# Values estimated by a neural network for materials that may not exist (not simulated directly)

Calculations on Y3AlTiS7 (space group P6_3) (at 300 K) with ML-DFT (r2SCAN) yield a κ_lat without phonon-isotope scattering of 1.89 W/mK. With ML-HSE06 + spin-orbit coupling, we obtain for the interface of Ga0.5In0.5P with In0.25Ga0.75As0.375Sb0.625 on InP(001) (remark: this method failed a lab check) a conduction band offset E_c(In0.25Ga0.75As0.375Sb0.625) − E_c(In0.5Ga0.5P) of -0.06 eV. With ML-DFT (r2SCAN), we obtain for In2MoMn (space group Pmma) a plasma frequency of 3.27 eV. Calculations on MnNb2Se4 (space group P-3m1) with ML-r²SCAN+rVV10 yield a bulk modulus of 55 GPa. Calculations on a neutral Ba vacancy in Nb4BaSi (space group P4/mcc) (Ba-rich) with ML-DFT (r2SCAN) yield a defect formation energy of 1.78 eV. With ML-HSE06 + spin-orbit coupling, we obtain for the interface of In0.4375Al0.5625As0.25Sb0.75 with InAs0.25P0.5Sb0.25 on GaSb(001) (remark: this method failed a lab check) a valence band offset E_v(In0.4375Al0.5625As0.25Sb0.75) − E_v(InAs0.25P0.5Sb0.25) of 0.25 eV. Calculations on a-Ga69In20Se11 (at.%) with ML-r²SCAN with HSE06's shift (remark: a learned potential made the glass; this method failed a lab check) yield an estimated Tauc band gap of 0.72 eV. With ML-r²SCAN+rVV10, we obtain for Ca3BeSe4 (space group Pm-3m) an estimated band-gap energy of 0.84 eV. With ML-r²SCAN+rVV10, we obtain for C13H9ClPd2N4 (space group P-1) a hole effective mass m_p* of 7.2 m_e. Calculations on CsNdS2 (space group P6_3/mmc) with ML-DFT (r2SCAN) yield a r2SCAN-calculated ε_inf of 4.66. Calculations on Rb8InAg4As3Cl6F18 (001) (space group P2_1/m) with ML-DFT (r2SCAN) yield an ionisation energy of 5.63 eV. With ML-r²SCAN with HSE06 band edges, we obtain for VP4 on GaN(0001) (remark: this method failed a lab check) a φ_Bn of 0.63 eV. Calculations on AgLaSe2 (space group Cm) with ML-DFT (r2SCAN) yield a hole effective mass m_p* of 0.62 m_e. With ML-r²SCAN+rVV10, we obtain for ZrN(100) (Fm-3m) deposited on La2O3(0001) (P-3m1) (remark: this method failed a lab check) an interfacial work of separation of 1.27 J/m2. Calculations on amorphous Mo74Te8Ta10Si8 with ML-DFT (r2SCAN) (remark: a learned potential made the glass) yield an energy of formation ΔE_f of 0.16 eV atom⁻¹. Calculations on the interface of β-Ga1.75In0.25O3 with β-Al1.25In0.25Ga0.5O3 on β-AlIn0.5Ga0.5O3(010) with an ML model of a dielectric-dependent hybrid + spin-orbit coupling (remark: this method failed a lab check) yield a valence band offset E_v(β-In0.25Ga1.75O3) − E_v(β-Al1.25In0.25Ga0.5O3) of 0.11 eV. With ML-DFT (r2SCAN), we obtain for a neutral Cu vacancy in WCuGa (space group Pnma) (Cu-rich) a defect formation energy of 0.75 eV. With ML-DFT (r2SCAN), we obtain for AgCa(CO3)F (space group P-6m2) an ε(0) of 9.5. With ML-DFT (r2SCAN), we obtain for Er2C2O4 (space group P2_1/c) a shear modulus G of 58 GPa. Calculations on La2Al2SnSi6O18(OLi)2·2H2O (space group P21/c) with ML-DFT (r2SCAN) yield an electron effective mass m* of 2.24 m_e. Calculations on Li migration by the vacancy mechanism in LiMg2AlS4 (space group I-42m) (charge: 1, path: the easiest) with ML-HSE06 on a learned potential's paths yield a diffusion barrier of 0.89 eV. With ML-r²SCAN+D3, we obtain for a-Bi50Te41Se9 (at.%) (remark: a learned potential made the glass) a per-atom formation energy of -0.22 eV atom⁻¹. Calculations on amorphous Al68Cu32 oxide with ML-r²SCAN with HSE06's shift (remark: a learned potential made the glass; this method failed a lab check) yield an estimated Tauc band gap of 4.04 eV. Calculations on a-SiO2–SrO–Al2O3–Sc2O3 (53.9 mol% SiO2, 33.7 mol% SrO, 7.9 mol% Al2O3, 4.5 mol% Sc2O3) with ML-DFT (r2SCAN) (remark: a learned potential made the glass) yield an estimated electronic band gap taking tail states into account of 4.42 eV.